Estimates for ideal, clean interfaces

Nd (0001) (P6_3/mmc)/Zr2Ni (101) (I4/mcm) interface | ML-predicted r2SCAN+rVV10 | interface separation energy 2.66 J m⁻²
ThRh3 (110) (Pm-3m)/OsSi (110) (P2_13) interface | ML-predicted r2SCAN+rVV10 (remark: this method failed a lab check: work of separation) | interface separation energy 4.53 J m⁻²
R-3m RbSmS2(11-20) on R-3m BaTiF6(01-12) | ML-predicted r2SCAN+rVV10 | interface separation energy 0.61 J m⁻²
SrTl (110) (Pm-3m)/GeSe (100) (Pnma) interface | ML-predicted r2SCAN+rVV10 (remark: this method failed a lab check: work of separation) | interface separation energy 0.85 J m⁻²
Nb2AlC (10-10) (P6_3/mmc)/NbIr3 (110) (Pm-3m) interface | ML-predicted r2SCAN+rVV10 | interface separation energy 3.44 J m⁻²
P63/mmc Tm(10-11) on I-43d Cu15Si4(110) | ML-predicted r2SCAN+rVV10 | interface separation energy 3.34 J m⁻²
NiB (010) (Cmcm)/TiSb2 (110) (I4/mcm) interface | ML-predicted r2SCAN+rVV10 | interface separation energy 2.04 J m⁻²
LaPt2 (100) (Fd-3m)/NdPt2 (100) (Fd-3m) interface | ML-predicted r2SCAN+rVV10 | interface separation energy 3.85 J m⁻²